All results below come from a machine-learned surrogate that estimates what the named method would give; none is a calculation or measurement. Some random noise has been added.

For a vanadium dopant on a Si site complexed with an interstitial F atom in zinc-blende Si0.5Ge0.5 (an ordered alloy), we find the ML-DFT-HSE06 binding energy (positive if they attract) (between neutral defects) to be about 2.2 eV.
Estimated stepwise interstitial binding energy for the defect in diamond cubic Si (Fd-3m) made by adding one vanadium atom in an interstitial position to a vacancy decorated with one B on adjacent substitutional sites (remark: all defects neutral) (ML-DFT-HSE06): 4.0 eV.
For a pair made of a niobium substitutional on silicon and a vanadium substitutional on germanium in zinc-blende SiGe (ordered arrangement of the alloy atoms), ML-DFT-HSE06 gives the binding energy of the complex (neutral pair from neutral constituents, > 0 is attractive) as 1.36 eV.
With ML-DFT-HSE06, the trap binding energy (last interstitial only, all species neutral, positive if trapped) for a monovacancy with one Al substituted in its first shell in diamond cubic Si (No. 227) with the Cr interstitial attached is 2.0 eV.
The predicted Eb (energy cost of separating the pair) for neutral defects for the Ga-B pair (Ga_Si–Bᵢ) in Si, using ML-DFT-HSE06, is 1.6 eV.
For the interstitial trapping energy of one W atom in an interstitial position trapped by a vacancy decorated with four As on adjacent substitutional sites in diamond-cubic Ge (remark: all defects neutral), ML-DFT-HSE06 yields 1.70 eV.
The binding energy (positive if they attract) (between neutral defects) that ML-DFT-HSE06 assigns to P on the Ge site adjacent to Sn on the Si site in zinc-blende SiGe (F4̄3m, compositionally ordered alloy) is about 0.98 eV.
The binding energy E<sub>b</sub> for neutral defects (energy released on pairing) that ML-DFT-HSE06 assigns to a defect pair of a Sn substitutional on Si and a Mg substitutional on Ge in zinc-blende SiGe (F-43m, no. 216, an ordered alloy) is about 0.6 eV.
If ML-DFT-HSE06 is used for a substitutional Br impurity complexed with a substitutional S impurity in diamond cubic Si, the resulting binding energy (positive if they attract) (between neutral defects) is 2.47 eV.
With exchange and correlation described by ML-DFT-HSE06, the neutral-interstitial binding energy for diamond cubic Si (Fd-3m) containing Ru at an interstitial site attached to the vacancy-dopant cluster N4V is 0.13 eV.
If ML-DFT-HSE06 is used for one vanadium atom in an interstitial position added to a vacancy with four Se on neighbouring lattice sites in diamond cubic Si (Fd-3m), the resulting neutral-interstitial binding energy is 0.2 eV.
When a pair made of zirconium on a lattice site and niobium at an interstitial site in diamond cubic silicon (Fd-3m, #227) is treated with ML-DFT-HSE06, the binding energy (positive if they attract) (between neutral defects) is 1.2 eV.
What does ML-DFT-HSE06 give for the Eb (isolated defects minus complex) for neutral pair from neutral constituents of the Mn_i–Al_Ge center in zinc-blende SiGe (an ordered alloy)? 1.9 eV.
For the total binding energy (energy released on assembling the neutral cluster from isolated neutral defects) for a monovacancy with three Mg and one Sb substituted in its first shell in α-germanium, the ML-DFT-HSE06 value is 4.7 eV.
Entry for a vacancy whose nearest neighbours include three Mg in diamond cubic silicon with the Ag interstitial attached: ML-DFT-HSE06 incremental binding energy (separate cluster and interstitial minus the combined complex, all neutral) = 3.06 eV.
